triclinic ThPo$_3$Au$_4$O$_8$ in P1, No. 1 was studied in ML-r²SCAN, where its E$_f$ equals -1.2 eV atom⁻¹. Within ML-r2SCAN+rVV10, monoclinic C$_{16}$H$_{26}$Li$_2$N$_4$O$_{12}$ in P2$_1$, No. 4 is found to have an E$_f$ of -0.6 eV atom⁻¹. Within ML-r2SCAN+rVV10, monoclinic La$_7$Ho$_4$Al$_7$Bi$_2$Pt$_4$ in C2/m, No. 12 is found to have an E$_f$ of -0.9 eV atom⁻¹. Within ML-r²SCAN, tetragonal LaPd$_5$Au$_2$ in I4/mmm, No. 139 is found to have an E$_f$ of -0.5 eV atom⁻¹. LaTh3S4 in C2/m was studied in ML-HSE, where its E$_f$ equals -2.0 eV atom⁻¹. Within ML-r2SCAN+rVV10, monoclinic Pd$_2$PtTe$_3$ in P2$_1$/m, No. 11 is found to have an E$_f$ of -0.3 eV atom⁻¹. Within ML-r²SCAN, rhombohedral Sr$_3$AgPtO$_6$ in R$\bar{3}$c, No. 167 is found to have an E$_f$ of -2.0 eV atom⁻¹. Mg5Sb2Te2 in Cmce was studied in ML-r2SCAN+rVV10, where its E$_f$ equals -0.6 eV atom⁻¹. rhombohedral Tm$_2$ZrMo$_6$O$_{22}$ in R3m, No. 160 was studied in ML-r2SCANh, where its E$_f$ equals -2.5 eV atom⁻¹. Within ML-r²SCAN, trigonal Hf$_4$Zr$_5$Fe$_4$Si$_7$Ge$_4$ in P$\bar{3}$m1, No. 164 is found to have an E$_f$ of -0.7 eV atom⁻¹. Within ML-r²SCAN, Li4Ca3Ge4 in P6/mmm is found to have an E$_f$ of -0.5 eV atom⁻¹. Within ML-r2SCAN+U, tetragonal Be$_2$HfO$_4$ in P4/mmm, No. 123 is found to have an E$_f$ of -3.1 eV atom⁻¹. Within ML-r2SCAN+rVV10, monoclinic Cd$_3$PI$_2$Br in Pm, No. 6 is found to have an E$_f$ of -0.6 eV atom⁻¹. Within ML-r2SCAN+rVV10, tetragonal MgSiS$_3$ in P4$_2$/mnm, No. 136 is found to have an E$_f$ of -1.1 eV atom⁻¹. Within ML-r²SCAN, monoclinic K$_3$Hf$_2$F$_{14}$ in C2/m, No. 12 is found to have an E$_f$ of -3.2 eV atom⁻¹. Within ML-r²SCAN, Mg3Cu8Ag3N4 in F-43m is found to have an E$_f$ of -0.1 eV atom⁻¹. hexagonal In$_3$Co$_3$Mo$_4$Ru$_6$ in P$\bar{6}$m2, No. 187 was studied in ML-r²SCAN, where its E$_f$ equals 0.1 eV atom⁻¹. Within ML-r²SCAN, orthorhombic Ni$_2$CrZn in Cmmm, No. 65 is found to have an E$_f$ of -0.1 eV atom⁻¹. orthorhombic Ba$_3$Pd$_6$In$_5$ in Pmmn, No. 59 was studied in ML-r²SCAN, where its E$_f$ equals -0.7 eV atom⁻¹. Within ML-r2SCAN+rVV10, monoclinic KSrVS$_4$ in P2$_1$/m, No. 11 is found to have an E$_f$ of -1.6 eV atom⁻¹. Within ML-rev-vdW-DF2, rhombohedral Hf$_2$NiBi$_2$S$_7$ in R$\bar{3}$m, No. 166 is found to have an E$_f$ of -0.9 eV atom⁻¹. triclinic LaYFeO$_4$F in P$\bar{1}$, No. 2 was studied in ML-r²SCAN, where its E$_f$ equals -3.3 eV atom⁻¹. monoclinic Tl$_2$PdGe$_4$Se$_8$ in Cm, No. 8 was studied in ML-r2SCAN+rVV10, where its E$_f$ equals -0.3 eV atom⁻¹. Within ML-r²SCAN, hexagonal Sc$_4$GeC$_2$Sb in P$\bar{6}$m2, No. 187 is found to have an E$_f$ of -0.8 eV atom⁻¹.